ML-r²SCAN gives ZrIr4PbS10 (No. 1) a CBM effective mass of 1.2 m0.